Approximate values from a learned model for possibly hypothetical materials (not first-principles results).

compound & space group & method & interband ε2 (3 eV) \\
\hline
AgTa$_{4}$Te$_{6}$O$_{2}$ & C2/m & ML-r²SCAN+rVV10 & 9.4 \\
hafnium titanium silicide Hf$_{5}$TiSi$_{4}$ & P4/m & ML-DFT-r2SCAN & 13.7 \\
SrPt$_{4}$In intermetallic & F$\bar{4}$3m & ML-DFT-r2SCAN & 12.3 \\
Y$_{2}$Au$_{3}$Tl intermetallic & C2/m & ML-DFT-r2SCAN & 10.0 \\